ML-DFT (r2SCAN) predicts that YMnFeO4 [P2/m] has a compression modulus of 152 GPa.
ML-DFT (r2SCAN) gives Ho5Si6Ge4 [Cm] a compression modulus of 87 GPa.
ML-DFT (r2SCAN) predicts that AuIn5Se8 [C2] has a compression modulus of 31.7 GPa.
ML-DFT (r2SCAN) predicts that KSn4O4F2 [P4/mmm] has a compression modulus of 37.0 GPa.
ML-DFT (r2SCAN) predicts that NaSrAlWO6 [P42/mmc] has a compression modulus of 182 GPa.
ML-r2SCAN+U predicts that AlSr2S2(InS3) [Pbam] has a compression modulus of 51.5 GPa.
ML-r2SCAN+rVV10 predicts that Cu5Ga3Te6I2 [I-43m] has a compression modulus of 53 GPa.
ML-DFT (r2SCAN) gives Mg3Sc4O8 [R-3m] a compression modulus of 165 GPa.
ML-DFT (r2SCAN) gives Hf4IrAg [P4/mmm] a compression modulus of 142 GPa.
ML-DFT (r2SCAN) gives Zr2Ti10Fe10Si2Ru [Amm2] a compression modulus of 143 GPa.
ML-r2SCAN+rVV10 gives KCsIn2TeSe3 [C2] a compression modulus of 19.1 GPa.
ML-DFT (r2SCAN) predicts that MgMnNO [Pnma] has a compression modulus of 152 GPa.
ML-DFT (r2SCAN) gives Ru3Sn [P4/mmm] a compression modulus of 248 GPa.
ML-DFT (r2SCAN) gives Ba2Au6ZnAl [R-3m] a compression modulus of 71 GPa.
ML-r2SCAN+rVV10 predicts that ZnSeO3 [Pnma] has a compression modulus of 107 GPa.
ML-DFT (r2SCAN) gives La3Al7Ag [R-3m] a compression modulus of 70 GPa.
ML-DFT (r2SCAN) gives Pt5W9P7 [P-6] a compression modulus of 250 GPa.
ML-DFT (r2SCAN) predicts that Ti4InZnN2 [P-6m2] has a compression modulus of 154 GPa.
ML-DFT (r2SCAN) predicts that CoV5O12 [P1] has a compression modulus of 64 GPa.
ML-r2SCAN+rVV10 predicts that In2AsSe [P-3m1] has a compression modulus of 32.5 GPa.
ML-DFT (r2SCAN) gives YAgTe2O8 [P-1] a compression modulus of 97 GPa.
ML-DFT (r2SCAN) predicts that Co3Ni3CuSi14 [R3] has a compression modulus of 177 GPa.
ML-r2SCAN+rVV10 predicts that CaLa7Ge8S24 [R3] has a compression modulus of 45.4 GPa.
ML-DFT (r2SCAN) predicts that Y7Se7(Se2)4 [Cm] has a compression modulus of 63 GPa.
ML-r2SCAN+rVV10 gives RbAg3S2 [P-3m1] a compression modulus of 19.7 GPa.
ML-r2SCAN+U predicts that Sr4FePtO8 [Cmmm] has a compression modulus of 125 GPa.
ML-DFT (r2SCAN) gives V5Ge3C [P63/mcm] a compression modulus of 178 GPa.
ML-DFT (r2SCAN) gives Y6Fe16Co8Sn3Sb3 [P1] a compression modulus of 111 GPa.
ML-r2SCAN+rVV10 gives Al3V2Si2At5O3 [P4/nmm] a compression modulus of 32.4 GPa.
ML-DFT (r2SCAN) gives CoBeO [Pna21] a compression modulus of 175 GPa.
ML-r2SCAN+rVV10 predicts that RbKPtP2 [Cmcm] has a compression modulus of 30.9 GPa.
ML-r2SCAN+rVV10 predicts that C8H6CuN3 [P21/c] has a compression modulus of 18.7 GPa.